ML-r2SCAN gives amorphous Se0.81In0.15Sb0.04 (remark: a learned potential made the glass) a static dielectric constant of 15.2.

ML-r2SCAN predicts that amorphous Si0.45Ge0.35Zr0.17In0.03O1.98 (remark: a learned potential made the glass) has a static dielectric constant of 6.39.

ML-r2SCAN predicts that amorphous Te0.64Si0.21Sb0.15 (remark: a learned potential made the glass) has a static dielectric constant of 18.0.

ML-r2SCAN predicts that amorphous Se0.65Ge0.19S0.16 (remark: a learned potential made the glass) has a static dielectric constant of 7.10.

ML-r2SCAN predicts that amorphous Al0.37Y0.32Si0.31O1.65 (remark: a learned potential made the glass) has a static dielectric constant of 9.8.

ML-r2SCAN gives amorphous Sn0.6Ga0.24Zn0.16O1.72 (remark: a learned potential made the glass) a static dielectric constant of 14.0.

ML-r2SCAN gives amorphous TiSnOx (Ti:Sn = 80:20) (remark: a learned potential made the glass) a static dielectric constant of 26.3.

ML-r2SCAN gives amorphous Bi55Si28Pb17 oxide (remark: a learned potential made the glass) a static dielectric constant of 19.2.

ML-r2SCAN gives amorphous Fe12Te88 (remark: a learned potential made the glass) a static dielectric constant of 34.8.

ML-r2SCAN gives amorphous In57Sn34Ga9 oxide (remark: a learned potential made the glass) a static dielectric constant of 15.4.

ML-r2SCAN predicts that amorphous Si78Ga22 oxynitride with 65% N (remark: a learned potential made the glass) has a static dielectric constant of 8.3.

ML-r2SCAN predicts that amorphous Ag42Sb29Se29 (remark: a learned potential made the glass) has a static dielectric constant of 28.5.

ML-r2SCAN predicts that amorphous Lu0.55In0.45Ox (remark: a learned potential made the glass) has a static dielectric constant of 16.0.

ML-r2SCAN gives amorphous Ta0.46Zr0.24Ti0.23Ge0.07O2.23 (remark: a learned potential made the glass) a static dielectric constant of 20.2.

ML-r2SCAN gives amorphous Si0.83W0.12P0.05Ox (remark: a learned potential made the glass) a static dielectric constant of 4.37.

ML-r2SCAN predicts that amorphous Si0.69B0.14Al0.09Ti0.08O1.89 (remark: a learned potential made the glass) has a static dielectric constant of 4.36.

ML-r2SCAN gives amorphous In63Pb37 oxide (remark: a learned potential made the glass) a static dielectric constant of 18.0.

ML-r2SCAN predicts that amorphous S0.62Ge0.26Te0.12 (remark: a learned potential made the glass) has a static dielectric constant of 7.20.

ML-r2SCAN predicts that amorphous Hf58Si18Sc16Ti8 oxide (remark: a learned potential made the glass) has a static dielectric constant of 16.0.

ML-r2SCAN predicts that amorphous bismuth zirconium oxynitride (Bi0.51Zr0.49O1.122N0.415) (remark: a learned potential made the glass) has a static dielectric constant of 27.9.

ML-r2SCAN predicts that amorphous Si0.46W0.44Na0.1O2.29 (remark: a learned potential made the glass) has a static dielectric constant of 6.65.

ML-r2SCAN gives amorphous Te0.44In0.21Sb0.18Ga0.17 (remark: a learned potential made the glass) a static dielectric constant of 27.1.

ML-r2SCAN predicts that amorphous Mg0.57Sc0.43O1.21 (remark: a learned potential made the glass) has a static dielectric constant of 14.8.

ML-r2SCAN gives amorphous Zn71Sn15In14 oxide (remark: a learned potential made the glass) a static dielectric constant of 14.0.